Machine-learning estimates for materials that may not exist

Within ML-r2SCAN meta-GGA, melt-quenched amorphous 40.5Ta₂O₅-47.3SiO₂-12.2Y₂O₃ (mol%) (remark: a learned potential made the glass) is found to have an estimated bandgap with tail states of 3.86 eV. amorphous Si57Ta38Sc5 oxide was studied in ML-HSE06 hybrid DFT (remark: a learned potential made the glass), where its estimated bandgap with tail states equals 5.11 eV. Within ML-r2SCAN meta-GGA, melt-quenched amorphous Si₀.₄₉Sr₀.₂₅Ta₀.₂Ti₀.₀₆O₁.₅₁₁N₀.₂₂₆ (remark: a learned potential made the glass) is found to have an estimated bandgap with tail states of 2.98 eV. Within ML-HSE06 hybrid DFT, melt-quenched amorphous Te₀.₈₇Sr₀.₁₃O₁.₀₃₄N₀.₅₅₇ (remark: a learned potential made the glass) is found to have an estimated bandgap with tail states of 2.64 eV. Within ML-r2SCAN meta-GGA, melt-quenched amorphous Y₀.₄₃Si₀.₃₇Ta₀.₂O₁.₀₄₃N₀.₅₆₁ (remark: a learned potential made the glass) is found to have an estimated bandgap with tail states of 2.99 eV. amorphous Sb17Ge9Se61Ga13 was studied in ML-HSE06 hybrid DFT (remark: a learned potential made the glass), where its estimated gap without tail states equals 2.11 eV. Within ML-HSE06 hybrid DFT, melt-quenched amorphous Mg₀.₆₂Si₀.₃₈O₁.₁₆₄N₀.₁₄₄ (remark: a learned potential made the glass) is found to have an estimated bandgap with tail states of 4.38 eV. melt-quenched amorphous Ge₂₅Sb₅Se₇₀ was studied in ML-HSE06 hybrid DFT (remark: a learned potential made the glass), where its estimated gap without tail states equals 2.30 eV. amorphous Si70Ti28Sr2 oxynitride with 36% N was studied in ML-HSE06 hybrid DFT (remark: a learned potential made the glass), where its estimated bandgap with tail states equals 3.03 eV. amorphous As52Ta48 oxynitride with 5% N was studied in ML-r2SCAN meta-GGA (remark: a learned potential made the glass), where its estimated bandgap with tail states equals 3.16 eV. amorphous Ge11Al7Se82 was studied in ML-HSE06 hybrid DFT (remark: a learned potential made the glass), where its estimated gap without tail states equals 2.23 eV. Within ML-HSE06 hybrid DFT, melt-quenched amorphous As₄₃Ge₁₂Al₇Te₃₅Se₃ (remark: a learned potential made the glass) is found to have an estimated gap without tail states of 1.53 eV. melt-quenched amorphous Sb₂₈Ge₁₃Se₄₉Te₁₀ was studied in ML-HSE06 hybrid DFT (remark: a learned potential made the glass), where its estimated gap without tail states equals 1.85 eV. Within ML-HSE06 hybrid DFT, melt-quenched amorphous 40.9Al₂O₃-33Y₂O₃-26.1SiO₂ (mol%) (remark: a learned potential made the glass) is found to have an estimated bandgap with tail states of 5.40 eV. Within ML-r2SCAN meta-GGA, melt-quenched amorphous Si₀.₄₈Y₀.₄Al₀.₁₂O₁.₄₂₁N₀.₂₁₂ (remark: a learned potential made the glass) is found to have an estimated bandgap with tail states of 3.92 eV. melt-quenched amorphous 59.2SiO₂-28.9Ta₂O₅-12Al₂O₃ (mol%) was studied in ML-HSE06 hybrid DFT (remark: a learned potential made the glass), where its estimated bandgap with tail states equals 4.91 eV. amorphous La52Al35Si13 oxide was studied in ML-HSE06 hybrid DFT (remark: a learned potential made the glass), where its estimated bandgap with tail states equals 5.28 eV. amorphous Si62Cd38 oxynitride with 7% N was studied in ML-HSE06 hybrid DFT (remark: a learned potential made the glass), where its estimated bandgap with tail states equals 3.96 eV. melt-quenched amorphous 61.4SiO₂-32.8TiO₂-3.7Ta₂O₅-2.1La₂O₃ (mol%) was studied in ML-r2SCAN meta-GGA (remark: a learned potential made the glass), where its estimated bandgap with tail states equals 3.35 eV. Within ML-HSE06 hybrid DFT, melt-quenched amorphous As₁₇Ge₄Se₇₁Te₈ (remark: a learned potential made the glass) is found to have an estimated gap without tail states of 2.01 eV. Within ML-r2SCAN+D3, melt-quenched amorphous Si₂₃S₇₇ (remark: a learned potential made the glass) is found to have an estimated gap without tail states of 2.91 eV. Within ML-r2SCAN+D3, melt-quenched amorphous Sn₁₉Se₁₄Te₆₇ (remark: a learned potential made the glass) is found to have an estimated gap without tail states of 0.90 eV. Within ML-r2SCAN meta-GGA, amorphous Mg42Sc33As12Ti13 oxide (remark: a learned potential made the glass) is found to have an estimated bandgap with tail states of 3.46 eV. melt-quenched amorphous Ge₄₁Sb₁₆Si₇Te₃₆ was studied in ML-HSE06 hybrid DFT (remark: a learned potential made the glass), where its estimated gap without tail states equals 1.28 eV. Within ML-r2SCAN+D3, melt-quenched amorphous As₂₅Ga₆Si₇Se₆₂ (remark: a learned potential made the glass) is found to have an estimated gap without tail states of 1.76 eV. melt-quenched amorphous Ge₁₃Sb₁₂S₇₅ was studied in ML-r2SCAN+D3 (remark: a learned potential made the glass), where its estimated gap without tail states equals 2.01 eV. melt-quenched amorphous 75SiO₂-25Ta₂O₅ (mol%) was studied in ML-r2SCAN meta-GGA (remark: a learned potential made the glass), where its estimated bandgap with tail states equals 4.08 eV. Within ML-r2SCAN meta-GGA, amorphous Si73La20Al7 oxynitride with 31% N (remark: a learned potential made the glass) is found to have an estimated bandgap with tail states of 3.36 eV. Within ML-HSE06 hybrid DFT, melt-quenched amorphous 85.7SiO₂-9.9Y₂O₃-4.4SrO (mol%) (remark: a learned potential made the glass) is found to have an estimated bandgap with tail states of 5.86 eV. Within ML-HSE06 hybrid DFT, melt-quenched amorphous Si₀.₈₅Y₀.₁₅O₁.₂₁₆N₀.₄₇₃ (remark: a learned potential made the glass) is found to have an estimated bandgap with tail states of 4.65 eV. Within ML-HSE06 hybrid DFT, amorphous As41S59 (remark: a learned potential made the glass) is found to have an estimated gap without tail states of 2.68 eV. melt-quenched amorphous As₁₁Sb₇Te₈₂ was studied in ML-r2SCAN+D3 (remark: a learned potential made the glass), where its estimated gap without tail states equals 0.85 eV.